Every entry in this file is a machine-learned estimate of what the listed functional would return, not a calculated or measured result. Some random noise has been added.

The table lists the ML-estimated r2SCAN meta-GGA relaxed work of separation for the lead(111)/aluminum phosphate (10-12) boundary decorated with O at a coverage of 0.77 ML (remark: not checked against measurements) as about 0.4 J m⁻².
For reference, the ML-estimated r²SCAN+rVV10 relaxed work of separation for lithium fluoride (001) coated with rhodium(111), with Ti at 11.5 atoms per nm² at the boundary (remark: this method failed a lab check: a work of adhesion's change between two substrates) is 1.1 J m⁻².
Within ML-estimated r²SCAN+rVV10, the relaxed work of separation (impurity left on the energetically preferred surface) for the platinum(111)/strontium fluoride (110) interface after the addition of a sheet density of 1.3e15 Ti atoms per cm² (remark: this method failed a lab check: a work of adhesion's change between two substrates) comes to 1.36 J m⁻².
Evaluating the interfacial work of separation (both surfaces relaxed, impurity retained by the one that binds it more strongly) for V-terminated vanadium aluminum carbide (0001) covered first with 5.2e14 O atoms per square centimetre and then with vanadium(110) (remark: this method has passed no lab check, and failed one on pairs that react) with ML-estimated r²SCAN+rVV10 gives 4.6 J m⁻².
Property: relaxed adhesion energy (work per area to split the interface, minimized over which surface keeps the impurity); system: rutile-structured titanium dioxide (110) coated with palladium(001), with C at 3/4 monolayer coverage at the boundary (remark: this method failed a lab check: a work of adhesion's change between two substrates); ML-estimated r²SCAN+rVV10 value: 0.9 J m⁻².
With the ML-estimated r2SCAN meta-GGA functional, the relaxed work of separation (impurity left on the energetically preferred surface) for titanium(0001) on scandium nitride (001) with B impurities at 5.0e14 cm⁻² trapped beneath the film (remark: not checked against measurements) works out to 2.67 J m⁻².
ML-estimated r2SCAN meta-GGA | the osmium(0001)/ε-TaN-structured tantalum nitride (10-11) boundary decorated with 7.2 atoms of F per square nanometre (remark: not checked against measurements) | relaxed work of separation (cost per unit area of detaching the film, with the impurity on the more favourable face) | 0.20 J m⁻²
Checked the ML-estimated r²SCAN+rVV10 work of separation after relaxation for nickel(111) on magnesium gallate (001) with B impurities at 1.0e15 cm⁻² where the two meet (remark: this method failed a lab check: a work of adhesion's change between two substrates) and got 2.06 J m⁻².
In this work, the separation energy per unit area (after relaxation, impurity kept on the side that minimizes the energy) for the interface between zinc(0001) and corundum-structured alumina(0001) containing 3.8 atoms of Cl per square nanometre (remark: not checked against measurements) at the ML-estimated r2SCAN meta-GGA level is 0.23 J m⁻².
ML-estimated r2SCAN meta-GGA relaxed separation work (lower of the values for leaving the impurity on the film or on the substrate) for the niobium(110)/hafnium silicate (101) stack with a sheet density of 8.0e14 Mg atoms per cm² between the layers (remark: not checked against measurements): 1.9 J m⁻².
System: the interface between tantalum(110) and dititanium nitride (111) containing 5.5 atoms/nm² of O (remark: not checked against measurements); functional: ML-estimated r2SCAN meta-GGA; work of separation (relaxed, with the impurity staying on whichever surface gives the lower energy): 2.2 J m⁻².
Within ML-estimated r2SCAN meta-GGA, the interfacial work of separation for the gold(001)/vanadium nitride (110) interface with a sheet density of 5.6e14 O atoms per cm² (remark: not checked against measurements) comes to 0.6 J m⁻².
When the Al3Sc(111)-on-4H-structured silicon carbide (11-20) interface carrying 8.4e14 atoms/cm² of C (remark: not checked against measurements) is treated with ML-estimated r2SCAN meta-GGA, the impurity-modified work of separation is 2.55 J m⁻².
For ruthenium(0001) bonded to baddeleyite-structured hafnium oxide (001) with Mg at a dose of 1.3e15 cm^-2 in between (remark: this method failed a lab check: a work of adhesion's change between two substrates), the work of separation at the ML-estimated r²SCAN+rVV10 level of theory is 1.5 J m⁻².
This section concerns the titanium(0001)/zinc fluoride (100) interface after the addition of C at 6.8 atoms per nm² (remark: this method has passed no lab check, and failed one on pairs that react), whose relaxed work of separation (cost per unit area of detaching the film, with the impurity on the more favourable face) in ML-estimated r²SCAN+rVV10 is 2.83 J m⁻².
